Learned estimates of DFT results (not simulated directly).

ML-r2SCAN+rVV10 with HSE06 band edges run on Cmcm HfTe5(010) on R-3m SrCN2(01-12) (remark: this method failed a lab check) finished: barrier height ΦBn = 3.54 eV
ML-r2SCAN+rVV10 with HSE06 band edges run on Pb(110)/ZnGeN2(100) contact (remark: this method failed a lab check) finished: barrier height ΦBn = 1.42 eV